Provenance: each value below was estimated by a machine-learned model emulating the named method, and none was calculated or measured. Some random noise has been added.

Here the interface segregation energy for the Sc interstitial at the interface of YGa6 on SiGe(001) (remark: an idealized interface) is given by surrogate r2SCAN as -1.28 eV.
Turning to the nearest-neighbour pair of an interstitial Ti atom and Ta at a site normally held by Ge in germanium, the surrogate HSE06 pair binding strength (energy by which the neutral pair lies below its separate neutral constituents) amounts to about 1.47 eV.
[surrogate r2SCAN+rVV10] The work of separation after relaxation for Ru(0001) on Sr-ended SrSnO3(010) (orthorhombic perovskite structure) with 0.80 ML of Cr trapped beneath the film (remark: this method failed a lab check: a work of adhesion's change between two substrates) is 1.9 J/m².
The pair binding energy that surrogate HSE06 assigns to the nearest-neighbour pair of Br substituting for O and Fe at a site normally held by Zn in InGaZnO4 (remark: all defects neutral) is about 1.1 eV.
Checked the surrogate HSE06 defect binding energy (pair and separate parts all uncharged, positive means bound) for Cl at a site normally held by F and a single vanadium interstitial side by side in fluorite CaF2 and got about -0.2 eV.
The value we adopt for the surrogate r2SCAN work of separation (relaxed separated slabs minus the joined interface, per unit area, with the impurity on its preferred side) of a layer of Sn(100) on a substrate of SiC(11-20) (4H structure) with O at an areal density of 3.7 nm^-2 sandwiched between them (remark: not checked against measurements) is 2.41 J/m².
For the interstitial detachment energy (cost of moving the added interstitial far from the cluster, all species neutral) of Si containing an interstitial Li atom attached to the MgV cluster, surrogate HSE06 yields about 1.4 eV.
What does surrogate HSE06 give for the pairwise binding energy of the Cd-on-Ge substitution in the first coordination shell of one Al atom in an interstitial position in Ge (remark: all defects neutral)? 1.69 eV.
Evaluating the relaxed separation work for Os(0001) on CaF2(111) (fluorite structure) with an amount of H equivalent to 0.54 ML trapped beneath the film (remark: this method failed a lab check: a work of adhesion's change between two substrates) with surrogate r2SCAN+rVV10 gives 0.3 J/m².
Evaluating the work of separation after relaxation for an interface holding S impurities at 1.2e15 cm⁻² between Ru(0001) and MoO2(100) (tugarinovite structure) (remark: this method has passed no lab check, and failed one on pairs that react) with surrogate r2SCAN+rVV10 gives 0.6 J/m2.
The entry for Nb(110) deposited over N at 1/2 monolayer coverage on La2O3(0001) (A-type sesquioxide structure) (remark: this method failed a lab check: a work of adhesion's change between two substrates) records the surrogate r2SCAN+rVV10 relaxed film-substrate work of separation as 1.6 J/m².
Surrogate r2SCAN | HfGe2 on Si(001) with interstitial Al at the interface (remark: an idealized interface) | segregation energy per atom (most stable interface position minus a position inside the semiconductor) | about -1.65 eV
In surrogate r2SCAN, the segregation energy (final minus initial energy as the dopant leaves the semiconductor interior for the best interface site) associated with one Ga atom in place of a host Si atom sitting between the Pt2Si film and the Si(110) surface (remark: an idealized interface) is -0.9 eV.
In surrogate HSE06, the pair stabilization energy (energy saved by combining two neutral defects into a neutral complex) associated with SiGe, ordered as zinc blende (the real alloy is random) containing B substituting for Ge and an extra Nb atom between lattice sites as nearest neighbours is 1.15 eV.
Going by surrogate r2SCAN, the relaxed separation work for the interface between Cu(111) and RuO2(100) (rutile structure) containing N at an areal density of 11.7 nm^-2 (remark: not checked against measurements) should be 0.1 J/m2.
With the surrogate r2SCAN functional, the interface segregation energy (referenced to the dopant inside the semiconductor, negative if the best interface site attracts it) for B on the Ge sublattice at the interface between VGe2 and Ge(110) (remark: an idealized interface) works out to -0.4 eV.
The surrogate HSE06 number for the binding energy (separated minus paired, all defects neutral) of a pair of adjacent defects in TiO2 (P42/mnm) comprising one H atom in an interstitial position and the S-on-O substitution is 0.12 eV.
With exchange and correlation described by surrogate HSE06, the binding energy (energy released when two neutral defects form a neutral pair) for the first-neighbour pair formed by the Cl_i defect and Bi on the O sublattice in Y2O3 (Ia-3) is 1.95 eV.
